Surrogate-model predictions

formula & space group & system & theory & binding energy of the complex for (Be$_{\mathrm{Si}}$-Mg$_{\mathrm{Si}}$)′′′ from Be$_{\mathrm{Si}}$′ + Mg$_{\mathrm{Si}}$′′ (energy cost of separating the pair) [eV] \\
\hline
alpha-quartz silicon(IV) oxide & P3$_{2}$21, trigonal & magnesium-on-silicon substitution paired with a beryllium-on-silicon substitution & ML-estimated HSE & -0.77 \\